# Neural-network predictions for materials that may not exist

When amorphous Ga67Si33 oxynitride with 18% N is calculated with ML-r²SCAN+rVV10 (remark: a learned potential made the glass), the tensile modulus is 107 GPa.